Machine-learning estimates, not calculations

estimated r2SCAN+rVV10 predicts that TiO2(101) (I4_1/amd) covered by rhombohedral B6P(0001) has a work of separation of 2.5 J/m².
estimated r2SCAN+rVV10 gives Fm-3m LaSe(100) on Fm-3m TbN(100) (remark: this method failed a lab check: work of separation) a work of separation of 1.1 J/m².
estimated r2SCAN+rVV10 predicts that orthorhombic Ag3Sn(001) covered by cubic YPt3(111) has a work of separation of 2.6 J/m².
estimated r2SCAN+rVV10 predicts that rhombohedral MoS2(0001) covered by trigonal Cs2PtC2(10-10) has a work of separation of 0.3 J/m².
estimated r2SCAN+rVV10 gives P41212 Ti5Si4(001) on Pm-3m LaPd3(100) a work of separation of 4.2 J/m².
estimated r2SCAN+rVV10 predicts that tetragonal NbTe4(110) covered by monoclinic Pt5Se4(001) has a work of separation of 0.6 J/m².
estimated r2SCAN+rVV10 predicts that Pm-3m ThRh3(100) on P4/mmm FePt(001) has a work of separation of 5 J/m².
estimated r2SCAN+rVV10 predicts that tetragonal LaSF(001) covered by orthorhombic PdP2O6(010) has a work of separation of 0.6 J/m².